Properties predicted by machine learning for real and hypothetical materials (not first-principles results).

| Formula | Symmetry | Functional | Modulus of rigidity (G) [GPa] |
|---|---|---|---|
| AgPd₂Mn₅ | Pmmn, #59 | ML-r2SCAN | 49 |
| Zn₃BeS₄ | I-42m, #121 | ML-r2SCAN | 42 |
| CoSnSi₂ | P-1, #2 | ML-r2SCAN | 53 |
| Sr₉Ti₃Pb₆O₂₅ | P2₁, #4 | ML-r2SCAN | 58 |
| Sc₃Rh₄La | P4/mmm, #123 | ML-r2SCAN | 37 |
| Li₁₂Cr₃SbAs₂O₁₈ | P1, #1 | ML-r2SCAN | 65 |
| ScZrCo₂Al | R3m, #160 | ML-r2SCAN | 54 |
| Cs₃MgTiBr₉ | P6₃22, #182 | ML-r2SCAN | 7 |
| Ca₈TiSn₇N₁₆ | Pmc2₁, #26 | ML-r2SCAN | 53 |
| Cd2Nb5O9 | P4/mmm | ML-PBEsol | 81 |
| Sr2Cu5Pd5 | Pmmm | ML-r2SCAN+rVV10 | 49 |
| Ca₆Zn₅Al | I4/mmm, #139 | ML-r2SCAN | 25 |
| Zn8B12O25 | P-43m | ML-r2SCAN+rVV10 | 95 |
| Ni4Se3S | Pmn21 | ML-r2SCAN | 27 |
| Sc3Ni2Al4 | P-6 | ML-r2SCAN | 61 |
| Ag₂Ta₂Se₅ | R-3m, #166 | ML-r2SCAN+rVV10 | 17 |
| Na7Ca2Pd | Cmcm | ML-r2SCAN | 5 |
| CrNiRu₃ | P2₁/m, #11 | ML-r2SCAN | 130 |
| MgSn2S3 | Cmc21 | ML-r2SCAN | 13 |
| Na6Ti2O7 | P2/c | ML-r2SCAN | 30 |
| Tl₂F | P-3m1, #164 | ML-r2SCAN | 8 |
| LiAl5Se8 | P-42m | ML-r2SCAN+rVV10 | 22 |
| Zr₃AlMo₄Pd₂Rh₆ | P-6m2, #187 | ML-r2SCAN+rVV10 | 89 |
| Rb₄Sn₃BiTe₁₈ | P2₁, #4 | ML-r2SCAN+rVV10 | 9 |